Machine-learning estimates, not calculations

cubic MgSe(100)/orthorhombic PtF₄(010); ML-r2SCAN+rVV10; work of separation 1.4 J/m²
CaF2-type NiSi₂(110)/hexagonal HfB₂(0001); ML-r2SCAN+rVV10; work of separation 4.4 J/m²
Cmcm YGe(010) on Cmc21 Cs2Se3(010); ML-r2SCAN+rVV10 (remark: this method failed a lab check: work of separation); work of separation 1.4 J/m²
Cd(0001)–YSi(010) interface; ML-r2SCAN+rVV10 (remark: this method has passed no lab check, and failed one on pairs that react); work of separation 1.5 J/m²
cubic LaRh₂(110)/AlB2-type ThNi₂(101̄0); ML-r2SCAN+rVV10; work of separation 4 J/m²
tetragonal LuPO₄(100)/trigonal Te(101̄0); ML-r2SCAN+rVV10; work of separation 0.3 J/m²
Rh(001)–CaMoO₄(112) interface; ML-r2SCAN+rVV10 (remark: this method failed a lab check: a work of adhesion's change between two substrates); work of separation 1.1 J/m²
cubic ScPd₃(100)/tetragonal RbN₃(001); ML-r2SCAN+rVV10 (remark: this method failed a lab check: work of separation); work of separation 0.9 J/m²